Estimated by a model fitted to DFT

We ran ML-estimated HSE06 on a Ta–F defect pair (Ta_La–F_O) in A-type La₂O₃ and found that its binding energy (F_O (q = -1) + Ta_La (q = -2) ⇌ (F_O-Ta_La) (q = -3), positive = bound) is 0.45 eV. When P on O's site next to Ta on Ge's site in alpha-quartz GeO2 [P3121] is calculated with ML-predicted HSE06, the binding energy (neutral defects, positive = bound) is 2.83 eV. When a Sr–Se defect pair (Sr_Hf–Se_O) in ferroelectric orthorhombic HfO₂ is calculated with surrogate HSE06, the binding energy (Se_O (q = +2) + Sr_Hf (q = 0) ⇌ (Se_O-Sr_Hf) (q = +2), positive = bound) is 2.48 eV. We ran ML-predicted HSE06 on a Be–Mn defect pair (Beᵢ–Mn_In) in ZnGaInO₄ [P2/m, No. 10] (an ordered alloy) and found that its binding energy (Mn_In (q = +1) + Beᵢ (q = +2) ⇌ (Mn_In-Beᵢ) (q = +3), positive = bound) is -0.48 eV. When a Ti–N defect pair (Ti_C–N_C) in diamond (C) is calculated with ML-estimated HSE06, the binding energy (N_C (q = -1) + Ti_C (q = 0) ⇌ (N_C-Ti_C) (q = -1), positive = bound) is 2.67 eV. When N on O's site next to Sc on Ga's site in beta-Ga2O3 [C2/m] is calculated with ML-predicted HSE06, the binding energy (N_O (q = +4) + Sc_Ga (q = 0) ⇌ (N_O-Sc_Ga) (q = +4), positive = bound) is -0.88 eV. We ran ML-HSE06 on a Lu–Al defect pair (Lu_Si–Al_Si) in Si-I and found that its binding energy (EF at the CBM, positive = bound) is -0.27 eV. When Ba on Zr's site next to Ta on Zr's site in monoclinic ZrO2 [P21/c] is calculated with surrogate HSE06, the binding energy (neutral defects, positive = bound) is 3.25 eV. We ran surrogate HSE06 on a Be–Se defect pair (Beᵢ–Se_N) in cubic BN and found that its binding energy (neutral defects, positive = bound) is 0.76 eV. We ran surrogate HSE06 on N on O's site next to interstitial Co in wurtzite ZnO [P63mc] and found that its binding energy (N_O (q = 0) + Coᵢ (q = +2) ⇌ (N_O-Coᵢ) (q = +2), positive = bound) is 1.35 eV. When B on C's site next to S on C's site in 3C-SiC [F-43m] is calculated with estimated HSE06, the binding energy (B_C (q = -1) + S_C (q = +2) ⇌ (B_C-S_C) (q = +1), positive = bound) is 0.95 eV. We ran surrogate HSE06 on a vacancy–Sr defect pair (Vac_Ge–Sr_Ge) in zinc blende Si₀.₅Ge₀.₅ [F4̄3m, No. 216] (an ordered alloy) and found that its binding energy (Sr_Ge (q = 0) + Vac_Ge (q = -1) ⇌ (Sr_Ge-Vac_Ge) (q = -1), positive = bound) is 2.19 eV. We ran ML-estimated HSE06 on a vacancy–Te defect pair (Vac_Si–Te_O) in sinoite (Si₂N₂O) and found that its binding energy (EF at midgap, positive = bound) is 5.15 eV. We ran ML-estimated HSE06 on a P–Ca defect pair (P_O–Ca_Al) in α-Al₂O₃ and found that its binding energy (Ca_Al (q = +1) + P_O (q = +5) ⇌ (Ca_Al-P_O) (q = +6), positive = bound) is 3.15 eV. We ran ML-estimated HSE06 on a Co–Al defect pair (Coᵢ–Al_Zn) in zinc blende ZnTe and found that its binding energy (Al_Zn (q = +1) + Coᵢ (q = -1) ⇌ (Al_Zn-Coᵢ) (q = 0), positive = bound) is 0.53 eV. When a Li–C defect pair (Li_Si–C_Si) in alpha-quartz SiO₂ [P3₂21, No. 154] is calculated with estimated HSE06, the binding energy (EF at midgap, positive = bound) is 1.11 eV. We ran ML-HSE06 on La on Ga's site next to Mn on Ga's site in wurtzite GaN [P63mc] and found that its binding energy (EF at the VBM, positive = bound) is 0.18 eV. When a vacancy–Nb defect pair (Vac_O–Nb_Mg) in periclase (MgO) is calculated with ML-predicted HSE06, the binding energy (Nb_Mg (q = 0) + Vac_O (q = 0) + e⁻ ⇌ (Nb_Mg-Vac_O) (q = -1), positive = bound) is 1.08 eV. We ran estimated HSE06 on a Sr–Fe defect pair (Sr_Zr–Fe_Zr) in zircon (ZrSiO₄) and found that its binding energy (Fe_Zr (q = +1) + Sr_Zr (q = 0) ⇌ (Fe_Zr-Sr_Zr) (q = +1), positive = bound) is 0.51 eV. When Ca on Al's site next to In on Al's site in wurtzite AlN [P63mc] is calculated with ML-estimated HSE06, the binding energy (Ca_Al (q = 0) + In_Al (q = 0) ⇌ (Ca_Al-In_Al) (q = 0), positive = bound) is -0.05 eV. When a Te–C defect pair (Te_Ge–C_Ge) in diamond-cubic Ge [Fd3̄m, No. 227] is calculated with ML-predicted HSE06, the binding energy (C_Ge (q = 0) + Te_Ge (q = +2) + e⁻ ⇌ (C_Ge-Te_Ge) (q = +1), positive = bound) is 0.17 eV. When a Mn–Al defect pair (Mnᵢ–Al_Sc) in cubic Sc₂O₃ [Ia3̄, No. 206] is calculated with surrogate HSE06, the binding energy (Al_Sc (q = 0) + Mnᵢ (q = +2) ⇌ (Al_Sc-Mnᵢ) (q = +2), positive = bound) is 0.69 eV. When N on O's site next to W on Sn's site in rutile SnO2 [P42/mnm] is calculated with surrogate HSE06, the binding energy (N_O (q = -1) + W_Sn (q = +1) ⇌ (N_O-W_Sn) (q = 0), positive = bound) is 1.17 eV. When C on Y's site next to I on O's site in cubic Y2O3 [Ia-3] is calculated with ML-estimated HSE06, the binding energy (C_Y (q = -1) + I_O (q = +1) ⇌ (C_Y-I_O) (q = 0), positive = bound) is 2.51 eV.